## Ca0.13Si0.33Te0.43Se0.11 glass
ML-r2SCAN+rVV10 results
remark: a learned potential made the glass
Young's modulus: 22.8 GPa

## Y0.29Te0.62Se0.09 glass
ML-r2SCAN+rVV10 results
remark: a learned potential made the glass
Young's modulus: 32.7 GPa

## Si0.23Sb0.5Te0.18Se0.09 glass
ML-r2SCAN+rVV10 results
remark: a learned potential made the glass
Young's modulus: 30.8 GPa

## Lu0.43Hf0.4La0.17O1.7 glass
ML-r2SCAN+rVV10 results
remark: a learned potential made the glass
Young's modulus: 119 GPa

## Te0.83Se0.17 glass
ML-r2SCAN+rVV10 results
remark: a learned potential made the glass
Young's modulus: 18.4 GPa

## P0.54C0.46 glass (ρ = 1.963 g/cm³)
ML-r2SCAN+rVV10 results
remark: a learned potential made the glass
Young's modulus: 108 GPa

## Ge0.28Sb0.15Se0.57 glass
ML-r2SCAN+rVV10 results
remark: a learned potential made the glass
Young's modulus: 21.5 GPa

## Y0.81Hf0.13Ti0.06O1.595 glass
ML-r2SCAN+rVV10 results
remark: a learned potential made the glass
Young's modulus: 119 GPa

## amorphous N73Al27 oxynitride with 58% N
ML-r2SCAN+rVV10 results
remark: a learned potential made the glass
Young's modulus: 57 GPa

## BaHfZrOxNy glass (Ba:Hf:Zr = 39:37:24, O:N = 85:15)
ML-r2SCAN+rVV10 results
remark: a learned potential made the glass
Young's modulus: 78 GPa

## Ti0.42Hf0.35Sc0.12Zr0.11O1.94 glass
ML-r2SCAN+rVV10 results
remark: a learned potential made the glass
Young's modulus: 135 GPa

## amorphous Zr63Si37 oxynitride with 47% N
ML-r2SCAN+rVV10 results
remark: a learned potential made the glass
Young's modulus: 144 GPa

## Ni0.61Sc0.28Nb0.11 glass
ML-r2SCAN results
remark: a learned potential made the glass; the modulus is about 15% above a fully relaxed glass's
Young's modulus: 96 GPa

## HfSiLaOxNy glass (Hf:Si:La = 51:29:20, O:N = 51:49)
ML-r2SCAN+rVV10 results
remark: a learned potential made the glass
Young's modulus: 130 GPa

## Si0.55Sr0.18Al0.16Mg0.11O1.63 glass
ML-r2SCAN+rVV10 results
remark: a learned potential made the glass
Young's modulus: 74 GPa

## Hf0.63Sr0.25Si0.12O1.75 glass
ML-r2SCAN+rVV10 results
remark: a learned potential made the glass
Young's modulus: 103 GPa

## Al0.81Zn0.12Ga0.07O1.44 glass
ML-r2SCAN+rVV10 results
remark: a learned potential made the glass
Young's modulus: 147 GPa

## Sn0.55Zn0.26Hf0.19O1.74 glass
ML-r2SCAN+rVV10 results
remark: a learned potential made the glass
Young's modulus: 126 GPa

## Ge0.6Si0.4O2 glass
ML-r2SCAN+rVV10 results
remark: a learned potential made the glass
Young's modulus: 52.1 GPa

## Zr0.72Al0.18Ga0.1O1.86 glass
ML-r2SCAN+rVV10 results
remark: a learned potential made the glass
Young's modulus: 140 GPa

## Zn0.48Bi0.26Zr0.26O1.39 glass
ML-r2SCAN+rVV10 results
remark: a learned potential made the glass
Young's modulus: 78 GPa

## amorphous W56Zr44 oxynitride with 69% N
ML-r2SCAN+rVV10 results
remark: a learned potential made the glass
Young's modulus: 138 GPa

## Ti0.41Zr0.36Ta0.23O2.115 glass
ML-r2SCAN+rVV10 results
remark: a learned potential made the glass
Young's modulus: 119 GPa

## Zr0.76Si0.24O2 glass
ML-r2SCAN+rVV10 results
remark: a learned potential made the glass
Young's modulus: 119 GPa

## Al0.47W0.44B0.09 glass
ML-r2SCAN results
remark: a learned potential made the glass; the modulus is about 15% above a fully relaxed glass's
Young's modulus: 177 GPa

## amorphous B72Ni28 oxide
ML-r2SCAN+rVV10 results
remark: a learned potential made the glass
Young's modulus: 49.7 GPa

## SiAlZrCaOxNy glass (Si:Al:Zr:Ca = 67:23:5:5, O:N = 52:48)
ML-r2SCAN+rVV10 results
remark: a learned potential made the glass
Young's modulus: 158 GPa

## Ti0.15P0.71Te0.14 glass
ML-r2SCAN results
remark: a learned potential made the glass; the modulus is about 15% above a fully relaxed glass's
Young's modulus: 48.2 GPa

## amorphous Ge35Sn14Se28P23
ML-r2SCAN+rVV10 results
remark: a learned potential made the glass
Young's modulus: 40.9 GPa

## Ta0.61Hf0.22B0.17O2.22 glass
ML-r2SCAN+rVV10 results
remark: a learned potential made the glass
Young's modulus: 92 GPa

## TiZrOxNy glass (Ti:Zr = 60:40, O:N = 74:26)
ML-r2SCAN+rVV10 results
remark: a learned potential made the glass
Young's modulus: 150 GPa

## Co0.64Fe0.21B0.15 glass
ML-r2SCAN results
remark: a learned potential made the glass; the modulus is about 15% above a fully relaxed glass's
Young's modulus: 169 GPa